Estimates, from a fitted model

Ca2Zn3Cd2Ge2S11    ML-estimated low-frequency dielectric constant    9.0
LaAsN2O    ML-estimated low-frequency dielectric constant    15.9